Machine-learning estimates, not calculations

YPd3(111) (Pm-3m) grown on TaRu(101) (P4/mmm) / ML-estimated r2SCAN+rVV10 / W_sep: 3.67 J/m^2
CaTi2O4(001) (Cmcm) grown on NbAs(101) (I41md) / ML-estimated r2SCAN+rVV10 / W_sep: 1.69 J/m^2
SiO2(100) (P41212) grown on TlF(100) (Pbcm) / ML-estimated r2SCAN+rVV10 / W_sep: 0.84 J/m^2
Zn2SnO4(100) (Imma) [spinel (110)] grown on ZrS3(001) (P21/m) / ML-estimated r2SCAN+rVV10 / W_sep: 0.45 J/m^2
MgB2(10-11) (P6/mmm) grown on SnS2(0001) (P-3m1) / ML-estimated r2SCAN+rVV10 (remark: this method failed a lab check: work of separation) / W_sep: 1.44 J/m^2
YAg(110) (Pm-3m) grown on Ba2ZrS4(001) (I4/mmm) / ML-estimated r2SCAN+rVV10 (remark: this method failed a lab check: work of separation) / W_sep: 1.22 J/m^2
F-43m NdPdBi(100) on Pna21 BeSiN2(010) / ML-estimated r2SCAN+rVV10 / W_sep: 1.53 J/m^2
V(110) (Im-3m) grown on CaMg2Bi2(10-11) (P-3m1) / ML-estimated r2SCAN+rVV10 (remark: this method failed a lab check: work of separation) / W_sep: 1.65 J/m^2